Rough figures, taken from calculations and perturbed at random.

In this work, the segregation energy at the deepest site for Cl solute in Ta at 900 K at the approximate r2SCAN level is about -2.7 eV.
Our approximate r2SCAN+rVV10 with HSE06 band edges estimate of the valence offset (film less substrate) for I41/a BaWO4(001) on Ibam SiSe2(110) is about -0.82 eV.
If approximate r2SCAN+rVV10 with HSE06 band edges is used for trigonal Ag₂BaS₂(0001)/orthorhombic CsO(010), the resulting conduction offset (film less substrate) is -2.52 eV.
Evaluating the conduction offset (film less substrate) for trigonal MgBr₂(0001)/cubic PbTiO₃(100) with approximate r2SCAN+rVV10 with HSE06 band edges gives 1.37 eV.
Using approximate r2SCAN+rVV10, we find that the work of separation for Cr(110) on top of rock salt-structured TaN(110) is 3.93 J/m².
The approximate r2SCAN value of the migration barrier (along [0 0 1]) for N migration by the vacancy mechanism in SiO2 (P3221, α-quartz, on O's site, paired with a vacancy of O, charge -1) (remark: At the highest saddle the closed shell isn't the lowest electronic state) is 4.4 eV.
[approximate HSE06] The segregation energy (from the interior of AlAs) for Mn in place of Al or Ga at the interface of AlAs on GaAs(001) (1.56×10¹⁴ per cm²) is -0.08 eV.
The approximate r2SCAN functional places the segregation energy (from the interior of Si0.75Ge0.25) for Na (interstitial) at the boundary between the Si₀.₇₅Ge₀.₂₅ layer and the underlying Si(110) (sheet concentration of 1.19×10¹⁴ atoms/cm²) (remark: the alloy is an ordered stand-in) at about 0.02 eV.
As for cubic Mg₂Ge(110)/cubic La₂O₃(110), the valence offset (film less substrate) with approximate r2SCAN+rVV10 with HSE06 band edges comes out at about 3.00 eV.
Within the approximate HSE06 approximation, the migration barrier (in all three dimensions) for Sn migration by the vacancy mechanism in SiC (F-43m, 3C, on Si's site, paired with a vacancy of Si, charge +1, unpaired electrons: 1) takes the value 7.93 eV.
Q: What is the approximate r2SCAN migration barrier (in all three dimensions) for Feᵢ migration in SiGe (F-43m, cubic, ordered zinc-blende, charge state +1, unpaired electrons: 3) (remark: The search reached its limit of time before it had tried every likely hop, so a lower path is likelier than usual)? A: 0.35 eV.
For the segregation energy (from the interior of Ge) for interstitial copper at the interface of germanium grown on (001)-oriented silicon (sheet concentration of 0.84×10¹⁴ atoms/cm²) (remark: another sort of site lies lower), the approximate r2SCAN value is about -0.55 eV.
The approximate r2SCAN data give the energy relative to the main interface site (in place of Si, in the sixth atomic layer of Si) for thallium substituted for germanium or silicon at the interface of Ge grown on Si(001) (sheet concentration of 1.69×10¹⁴ atoms/cm²) as about 0.43 eV.
At the approximate r2SCAN (Ansatz, on a learned potential's structure, mesh ang: 24) level, the segregation energy per defect for a Σ9(114) grain boundary in W, second form, with Cl in hole 2 and Cl for its roomy atom is about -2.7 eV.
